Formula; Space group; Functional; Maximum on-site magnetic moment [μB]
Mg7PtIr8O16; P-1; ML-hybrid DFT (HSE06); 0.50
orthorhombic GeIr2O6; Cmmm, orthorhombic; ML-DFT (r2SCAN); 0.294